Calculated results with some random noise added

Within approximate HSE06, La on Al's site next to Zr on Al's site in α-Al2O3 is found to have a transition level above valence band (+1/0) of 6.09 eV. Within approximate HSE06, the first-neighbour pair formed by Fe occupying one Ga site and a single Sc atom replacing Ga in wurtzite GaN is found to have a +1/0 thermodynamic level (from VBM) of -0.3 eV. Within approximate HSE06, Li substituting for Zn adjacent to Al occupying one Ga site in crystalline InGaZnO4, with Ga and Zn ordered in rows is found to have a ε(0/-1) referenced to the valence band edge of 0.61 eV. Within approximate HSE06, a complex of Nb on the Hf site and S on the O site in monoclinic HfO2 (remark: Nb_Hf–S_O(+7) may not be converged; a level of Nb_Hf–S_O may be missing) is found to have a thermodynamic charge transition level (+7/+5) from the valence band of 0.83 eV. Within approximate HSE06, a complex of magnesium at a silicon site and tin in place of one silicon atom in α-quartz SiO2 (P3221) (remark: the host may rearrange around Mg_Si–Sn_Si(0)) is found to have a 0/-1 level relative to the VBM of 3.71 eV. Within approximate HSE06, phosphorus on the carbon site paired with the silicon vacancy in 4H-SiC (remark: P_C–v_Si can rearrange into a lower defect) is found to have a transition level above valence band (-2/-3) of 3.01 eV. Mo substituting for In beside substitutional Hf on the In sublattice in bixbyite In2O3 (Ia-3) was studied in approximate HSE06, where its position of the +3/+2 level above the VBM equals 2.47 eV. Within approximate HSE06, a complex of substitutional fluorine on the oxygen sublattice and a Ge_Y substitution in cubic Y2O3 (Ia-3) is found to have a thermodynamic 0/-1 level above the valence band of 4.61 eV. Within approximate HSE06, the C-on-O substitution directly beside the Mg-on-Hf substitution in Hf0.5Zr0.5O2 in hafnia's polar orthorhombic form, with Hf and Zr in alternate (001) planes is found to have a ε(+2/-1) referenced to the valence band edge of 3.51 eV. Substitutional Ba on the Zr sublattice in monoclinic ZrO2 (P21/c) was studied in approximate HSE06 (remark: the host may rearrange around Ba_Zr(+1); a lower state of Ba_Zr(+1) may be missing; the host may rearrange around Ba_Zr(0)), where its ε(+1/0) − E_V equals 1.08 eV. Within approximate HSE06, C at a N site beside a B_Si substitution in beta-Si3N4 (P63/m) is found to have a transition level above valence band (+1/0) of 1.31 eV. Within approximate HSE06, the Al_Si-V_O pair in HfSiO4 (I41/amd) is found to have a 0/-1 level, VBM-referenced of 4.67 eV.